Machine-learning estimates, not calculations

estimated hybrid DFT (HSE06) predicts that the complex formed by an O interstitial and a Sb-for-Be substitution in bromellite (BeO) has a binding energy E$_b$ ((Sb$_{\mathrm{Be}}$-O$_{\mathrm{i}}$)$^{+1}$ formed from Sb$_{\mathrm{Be}}^{+1}$ + O$_{\mathrm{i}}^{0}$, positive means attraction) of 1.91 eV.
ML-estimated hybrid DFT (HSE06) gives the complex formed by a Nb-for-W substitution and a Ge-for-W substitution in 2H-Se$_2$W a binding energy E$_b$ ((Ge$_{\mathrm{W}}$-Nb$_{\mathrm{W}}$)$^{-3}$ formed from Ge$_{\mathrm{W}}^{-2}$ + Nb$_{\mathrm{W}}^{-1}$, positive means attraction) of -0.94 eV.
ML-estimated hybrid DFT (HSE06) gives the complex formed by a N interstitial and Co at an interstitial site in wurtzite AlN (#186) a binding energy E$_b$ ((Co$_{\mathrm{i}}$-N$_{\mathrm{i}}$)$^{+3}$ formed from Co$_{\mathrm{i}}^{+2}$ + N$_{\mathrm{i}}^{+1}$, positive means attraction) of -0.55 eV.
surrogate hybrid DFT (HSE06) gives the complex formed by Mn at an interstitial site and a F-for-C substitution in 4H-CSi (#186) a binding energy E$_b$ ((F$_{\mathrm{C}}$-Mn$_{\mathrm{i}}$)$^{+1}$ formed from F$_{\mathrm{C}}^{+1}$ + Mn$_{\mathrm{i}}^{0}$, positive means attraction) of 1.73 eV.
ML-hybrid DFT (HSE06) gives the complex formed by a Na-for-In substitution and a Cl-for-P substitution in cubic InP (#216) a binding energy E$_b$ (E$_F$ at the VBM, positive means attraction) of 1.44 eV.
ML-estimated hybrid DFT (HSE06) gives the complex formed by a Re-for-Hf substitution and an As-for-Hf substitution in monoclinic HfO$_2$ a binding energy E$_b$ ((As$_{\mathrm{Hf}}$-Re$_{\mathrm{Hf}}$)$^{0}$ formed from As$_{\mathrm{Hf}}^{-1}$ + Re$_{\mathrm{Hf}}^{+1}$, positive means attraction) of 0.45 eV.
ML-predicted hybrid DFT (HSE06) gives the complex formed by a W-for-Zr substitution and a Si-for-O substitution in m-O$_2$Zr a binding energy E$_b$ ((Si$_{\mathrm{O}}$-W$_{\mathrm{Zr}}$)$^{-1}$ formed from Si$_{\mathrm{O}}^{-2}$ + W$_{\mathrm{Zr}}^{+1}$, positive means attraction) of 1.89 eV.
surrogate hybrid DFT (HSE06) gives the complex formed by Be at an interstitial site and an Al-for-Si substitution in beta-N$_4$Si$_3$ (#176) a binding energy E$_b$ ((Al$_{\mathrm{Si}}$-Be$_{\mathrm{i}}$)$^{-1}$ formed from Al$_{\mathrm{Si}}^{-1}$ + Be$_{\mathrm{i}}^{0}$, positive means attraction) of 0.23 eV.
ML-estimated hybrid DFT (HSE06) predicts that the complex formed by a Ga-on-As antisite defect and a Ca-for-Ga substitution in ZB AsGa has a binding energy E$_b$ ((Ca$_{\mathrm{Ga}}$-Ga$_{\mathrm{As}}$)$^{-2}$ formed from Ca$_{\mathrm{Ga}}^{-1}$ + Ga$_{\mathrm{As}}^{-1}$, positive means attraction) of -0.28 eV.
ML-estimated hybrid DFT (HSE06) gives the complex formed by a P-for-Ga substitution and a F-for-N substitution in wurtzite GaN a binding energy E$_b$ ((F$_{\mathrm{N}}$-P$_{\mathrm{Ga}}$)$^{+4}$ formed from F$_{\mathrm{N}}^{+2}$ + P$_{\mathrm{Ga}}^{+2}$, positive means attraction) of -1.99 eV.
estimated hybrid DFT (HSE06) predicts that the complex formed by Cu at an interstitial site and a Cu-for-Sn substitution in rutile O$_2$Sn has a binding energy E$_b$ ((Cu$_{\mathrm{Sn}}$-Cu$_{\mathrm{i}}$)$^{-2}$ formed from Cu$_{\mathrm{Sn}}^{-3}$ + Cu$_{\mathrm{i}}^{+1}$, positive means attraction) of 2.49 eV.
ML-hybrid DFT (HSE06) gives the complex formed by an O vacancy and a K-for-Ti substitution in anatase (O$_2$Ti) a binding energy E$_b$ (neutral defects, positive means attraction) of 5.43 eV.